Surrogate-model predictions

Q: What does ML-estimated hybrid DFT (HSE06) give for the W_{Al}-Cl_{O} associate in alpha-Al2O3 (R-3c, #167) (remark: shallow levels aren't counted)?
A: The transition level above valence band (-1/-2) is 7.31 eV.

Task: estimate the estimated DFT (r2SCAN) result for migration of the copper interstitial in hexagonal La2O3 (q = -1).
Answer: migration barrier 0.84 eV

Task: estimate the ML-hybrid DFT (HSE06) result for the Li_{i}-Zn_{Si} associate in 3C-SiC (F-43m, #216).
Answer: binding energy (positive if they attract) (between neutral defects) 2.71 eV

Q: What does estimated hybrid DFT (HSE06) give for the Be_{Si}-B_{Si} associate in beta-Si3N4 (P6_3/m, #176)?
A: The binding energy (positive if they attract) (Fermi level at mid-gap) is -1.24 eV.

Task: estimate the ML-predicted hybrid DFT (HSE06) result for the Lu_{Hf}-F_{O} associate in polar orthorhombic HfO2 (Pca2_1, #29) (remark: shallow levels aren't counted).
Answer: transition level above valence band (+1/0) 0.4 eV

Q: What does surrogate hybrid DFT (HSE06) give for the Lu_{Al}-Be_{Al} associate in w-AlN?
A: The binding energy (positive if they attract) (between neutral defects) is 0.27 eV.

Q: What does estimated hybrid DFT (HSE06) give for the W_{Ga}-Si_{Ga} associate in ZB GaAs?
A: The binding energy (positive if they attract) (Si_Ga(+1) + W_Ga(-1) → Si_Ga–W_Ga(0)) is 0.34 eV.

Task: estimate the ML-hybrid DFT (HSE06) result for the Hf_{W}-C_{W} associate in 2H-WS2.
Answer: binding energy (positive if they attract) (C_W(0) + Hf_W(-1) → C_W–Hf_W(-1)) 0.87 eV

Q: What does ML-predicted hybrid DFT (HSE06) give for Mn on Ga's site next to interstitial Cu in wurtzite GaN (P63mc) (remark: shallow levels aren't counted)?
A: The transition level above valence band (+3/+2) is 0.06 eV.

Task: estimate the ML-predicted hybrid DFT (HSE06) result for the Co_{i}-Na_{In} associate in bixbyite In2O3 (Ia-3, #206) (remark: shallow levels aren't counted).
Answer: transition level below conduction band (+2/+1) 2.38 eV

Task: estimate the ML-estimated hybrid DFT (HSE06) result for Sn on Si's site next to interstitial Fe in diamond cubic Si (Fd-3m) (remark: shallow levels aren't counted).
Answer: transition level below conduction band (+1/0) 0.35 eV

Q: What does surrogate hybrid DFT (HSE06) give for Ca on Si's site next to interstitial Si in alpha-quartz SiO2 (P3221) (remark: shallow levels aren't counted)?
A: The transition level above valence band (+1/0) is 3.57 eV.

Q: What does ML-estimated hybrid DFT (HSE06) give for the N_{i}-S_{C} associate in cubic C (Fd-3m, #227)?
A: The binding energy (positive if they attract) (S_C(0) + N_i(-1) → S_C–N_i(-1)) is 2.37 eV.

Q: What does ML-hybrid DFT (HSE06) give for the O_{Ge}-C_{Ge} associate in diamond-cubic Ge (Fd-3m, #227) (remark: shallow levels aren't counted)?
A: The transition level above valence band (0/-1) is 0.63 eV.

Q: What does estimated hybrid DFT (HSE06) give for the O_{Y}-Cl_{O} associate in cubic Y2O3 (Ia-3, #206)?
A: The binding energy (positive if they attract) (Cl_O(+2) + O_Y(+2) → Cl_O–O_Y(+4)) is 0.86 eV.

Q: What does ML-predicted hybrid DFT (HSE06) give for the F_{O}-Cl_{O} associate in rutile GeO2 (P4_2/mnm, #136) (remark: shallow levels aren't counted)?
A: The transition level above valence band (+2/0) is 3.65 eV.